Surrogate-model predictions (not simulated directly):

formula	space group	case	method	remark	result
amorphous Ti-Te-Ge-Li-O (cation ratio Ti:Te:Ge:Li = 38:23:21:18)	-	-	ML-r2SCAN+rVV10	a learned potential made the glass	formation energy E_f -2.30 eV atom⁻¹
LiNi₃Zn₂	P-3m1	-	ML-DFT-r2SCAN	-	K0 141 GPa
K₂ZnZrS₄	Pnna	point defect V_K	ML-r2SCAN with HSE06 band edges	further charges may be stable	E(−/0) - E_VBM 0.42 eV
AuSb2 on Ge(111)	-	-	ML-r2SCAN with HSE06 band edges	this method failed a lab check	Schottky barrier to the conduction band 0.65 eV
CsSi3BP4	C2/m	P on Si's site	ML-DFT-HSE06	further charges may be stable	E(0/+) - E_VBM 1.51 eV
CoSi₂(111)/1L HfS₂ junction	-	-	ML-r2SCAN+rVV10 with HSE06 band edges	this method failed a lab check	Schottky barrier to the conduction band 0.37 eV
CrMnGaN	P-3m1	-	ML-DFT-r2SCAN	-	predicted VBM–CBM gap 0.00 eV
LiEu₄Co₃O₁₂	P-1	-	ML-DFT-r2SCAN	-	ħω_p 0.64 eV
Cu	-	tellurium dissolved at low concentration	ML-DFT-r2SCAN	-	solution energy E_sol (elemental solute reference) 1.29 eV
Ge₆H₁₆C₁₁N₂Cl₂	P2₁/c	-	ML-DFT-HSE06	-	predicted VBM–CBM gap 3.82 eV
Ca₇NiGe₇B₁₄O₄₄	P2	-	ML-DFT-HSE06	without LO-TO splitting	highest Γ-point phonon frequency 1363 cm-1
Rb6Ge2O7	P21/c	-	ML-r2SCANh	-	ΔEf -1.85 eV atom⁻¹
Fe₃CrO₆	P-1	-	ML-DFT-r2SCAN	-	hole eff. mass 6.1 m0
Hf₆PdAu	Pm-3	-	ML-DFT-r2SCAN	-	K0 134 GPa
Pnma SrV2O6(001) on P-4m2 InGaAs2(100) [zincblende (110)]	-	-	ML-r2SCAN+rVV10 with HSE06 band edges	-	hole barrier from SrV₂O₆ into InGaAs₂ -3.50 eV
LiSrAsO₄	P6₃	-	ML-DFT-r2SCAN	without LO-TO splitting	highest Γ-point phonon frequency 891 cm-1
bilayer LaP	-	-	ML-r2SCAN+rVV10	this method failed a lab check	work of adhesion 0.315 J m⁻²
SnSrO₃	R-3	point defect Hᵢ	an ML model of the study of a defect (r2SCAN, against HSE06's band edges)	further charges may be stable	E_f(defect) at EF = (EV + EC)/2 for the most favorable chemical potentials 0.08 eV
junction between Ca₀.₅Pb₀.₅Zr₀.₅Hf₀.₅O₃ and SrSnO₃, (001) orientation, at the in-plane lattice constant of SrTiO₃	-	-	an ML model of a dielectric-dependent hybrid with spin–orbit coupling	this method failed a lab check	electron barrier from Ca₀.₅Pb₀.₅Zr₀.₅Hf₀.₅O₃ into SrSnO₃ -1.59 eV
LuAlIr3O9	P-4	(101) surface, from the bulk band edges	ML-DFT-HSE06	-	IP 6.15 eV
junction between NaTa₀.₂₅Nb₀.₇₅O₃ and PbTiO₃, (001) orientation, at the in-plane lattice constant of LaScO₃	-	-	an ML model of a dielectric-dependent hybrid with spin–orbit coupling	this method failed a lab check	electron barrier from NaTa₀.₂₅Nb₀.₇₅O₃ into PbTiO₃ 0.12 eV
Lu₃Ti₃NbN₈	R-3m	-	ML-DFT-r2SCAN	-	predicted VBM–CBM gap 0.00 eV
Ta₂CuZn₃	P6₃/mmc	-	ML-DFT-r2SCAN	-	modulus of rigidity 97 GPa
Rb₆Sr₇Ce₃Fe₄O₂₂	P2/m	point defect V_Ce[0], cerium-rich environment	ML-DFT-r2SCAN	-	ΔEf 12.85 eV